None of the values below was calculated or measured; each is a machine-learned estimate of what the named method would yield. Some random noise has been added.

For Hf4CuSi4 on Si(110) with one Ge atom in place of a host Si atom at the interface (remark: an idealized interface), estimated r2SCAN gives the segregation energy per atom (most stable interface position minus a position inside the semiconductor) as -0.2 eV.
If you need the best-site segregation energy for C substituting for Ge in the interfacial region of ErGa3 (relaxed from COD 1525486)/Ge(001) (remark: an idealized interface), estimated r2SCAN gives -1.5 eV.
For a system consisting of an interface between VGe2 and SiGe(110) containing an extra Ru atom between lattice sites (remark: an idealized interface), the estimated r2SCAN interfacial segregation energy is about -1.9 eV.
For a substitutional C atom at the buried interface of V3Si-covered SiGe(110) (remark: an idealized interface), we find the estimated r2SCAN energy of segregation (dopant at the optimal interface site minus dopant in the semiconductor) to be -0.4 eV.
[estimated r2SCAN] The segregation energy (minimum dopant energy over interface sites minus its energy within the semiconductor) for Sb substituting for Si sitting between the NiGe film and the Si(001) surface (remark: an idealized interface) is -0.6 eV.
The value we adopt for the estimated r2SCAN segregation energy (dopant energy at the best interface site minus that inside the semiconductor) of the TaSi2 (CrSi2 type)/Ge(110) heterointerface hosting a single C atom replacing Ge (remark: an idealized interface) is -1.26 eV.
The estimated r2SCAN number for the segregation energy (energy change on moving the dopant from inside the semiconductor to its most stable interface site) of an interstitial Ru atom sitting between the Er3Si5 film and the Si(110) surface (remark: an idealized interface) is -2.6 eV.
If you need the bulk-to-interface segregation energy for a substitutional Te atom in the interfacial region of LuSi/SiGe(001) (remark: an idealized interface), estimated r2SCAN gives -0.8 eV.
